ML-r2SCAN on a learned potential's paths gives Ni diffusion via vacancies in Pt3Ni5 (R-3m) (path: the easiest) a migration barrier Em of 0.98 eV. ML-PBEsol predicts that Cu3La7 (P4/mmm) has a bulk elastic modulus of 39.5 GPa.